Estimated by a model fitted to DFT

ML-DFT-r2SCAN run on zinc blende ZnSe, carbon hopping between interstitial positions, -1 charge state finished: migration barrier = 0.87 eV
ML-predicted DFT-HSE06 run on ordered crystalline InGaZnO4, vanadium hopping between interstitial positions, +3 charge state finished: migration barrier = 1.33 eV
ML-estimated DFT-r2SCAN run on bixbyite Sc2O3, sulfur hopping between interstitial positions, neutral finished: migration barrier = 1.43 eV
ML-predicted DFT-HSE06 run on polar orthorhombic HfO2, iron hopping between interstitial positions, +3 charge state finished: migration barrier = 2.82 eV
estimated DFT-HSE06 run on zinc blende ZnTe, vacancy-mediated niobium diffusion on the zinc sublattice, -2 charge state finished: migration barrier = 1.57 eV
ML-DFT-r2SCAN run on zinc blende GaAs, tantalum hopping between interstitial positions, +3 charge state finished: migration barrier = 1.71 eV
surrogate DFT-r2SCAN run on 4H-SiC, tin hopping between interstitial positions, +4 charge state finished: migration barrier = 3.15 eV
ML-estimated DFT-r2SCAN run on θ-Al2O3, nitrogen hopping between interstitial positions, +3 charge state finished: migration barrier = 1.21 eV